- Np₄SnGeCl₁₆ (Cmmm): ML-r2SCAN+U+rVV10 gap to the next-higher conduction band in the same spin channel 0.0 eV
- Ba₂CeSe₂S₂ (I4/mmm): ML-r2SCAN+rVV10 gap to the next-higher conduction band in the same spin channel 0.0 eV
- SrCaMo2F10 (C2/c): ML-r2SCAN+U gap to the next-higher conduction band in the same spin channel 0.2 eV
- LiLa₄CoO₈ (Cmmm): ML-r2SCAN+U gap to the next-higher conduction band in the same spin channel 0.5 eV